Neural-network predictions for materials that may not exist (not calculations)

The ruthenium–gallium anti-site defect pair in tetragonal Ga4RuPd5 in P4/mmm, no. 123 (charge: 0) was studied in ML-DFT-r2SCAN, where its swap energy ΔE_swap for two nearby atoms equals 0.50 eV.